* ZnAl2O4 (zinc aluminum oxide) (#74), Al vacancy (VAl), in the growth that favours it most: ML-r²SCAN with HSE06 band edges (remark: further charges may be stable) defect formation energy with E_F halfway between the VBM and CBM 1.89 eV
* Y6RuS5 (yttrium ruthenium sulfide) (#175): ML-HSE06 enthalpy of formation -1.89 eV atom⁻¹
* Ge–As–Se glass (23 at.% Ge, 36 at.% As and 41 at.% Se): ML-r²SCAN with HSE06's shift (remark: a learned potential made the glass; this method failed a lab check) estimated E_g (Tauc) 1.19 eV
* interface between Mo(110) and lithium niobate-type LiTaO3(11−20): ML-r²SCAN+rVV10 with HSE06 band edges electron injection barrier 1.18 eV
* silicon tantalum titanium oxide glass (Ta/(Si+Ta+Ti) = 0.35, Ti/(Si+Ta+Ti) = 0.23): ML-r²SCAN (remark: a learned potential made the glass) estimated band gap including tail states 3.43 eV
* GaAs/In0.25Al0.625Ga0.125As on ZnS0.125Se0.875(001): ML-HSE06 with spin–orbit coupling (remark: this method failed a lab check) E_v(GaAs) - E_v(In0.25Al0.625Ga0.125As) 0.24 eV
* Rh (Im-3m), dilute Mn solute: ML-r²SCAN solution energy relative to the elemental solute -0.95 eV
* ScHS (I41md): ML-r²SCAN+rVV10 mean κ_lat at 300 K with no phonon–isotope scattering (r2SCAN phonon BTE) 20.8 W/mK